Machine-learning estimates for possibly hypothetical materials.

Calculations on the (111) surface of Ca7MgNb16O32 (Cm) with ML-DFT (r2SCAN) yield a surface formation energy of 1.34 J/m². Calculations on the (311) surface of LiGd2Sc intermetallic (Fm-3m) with ML-DFT (PBEsol) yield a surface formation energy of 0.95 J/m². With ML-r²SCAN+rVV10, we obtain for the (0001) surface of calcium magnesium zinc arsenide (CaMgZnAs2) (P3m1) a surface formation energy of 0.78 J/m². Calculations on the (112) surface of Ta3Ir (I4/mmm) with ML-DFT (r2SCAN) yield a surface formation energy of 2.93 J/m². With ML-DFT (r2SCAN), we obtain for the (131) surface of PdAu2Ga8 intermetallic (C2/m) a surface formation energy of 0.66 J/m². With ML-r²SCAN+rVV10, we obtain for the (110) surface of MgAl2SiAs4 (I-4) a surface formation energy of 0.92 J/m². With ML-r²SCAN+rVV10, we obtain for the (010) surface of rubidium sodium aluminum antimonide (Rb2NaAlSb2) (Ibam) a surface formation energy of 0.21 J/m². With ML-r²SCAN+rVV10, we obtain for the (11-2) surface of Ta21Se5S4 (C2/m) a surface formation energy of 1.15 J/m².